Rough figures, taken from calculations and perturbed at random

Crystal & Case & Functional & Binding energy (Fermi level at mid-gap) [eV] \\
\hline
monoclinic HfO2 & Y_Hf-V_O complex & approximate HSE06 & 0.54 \\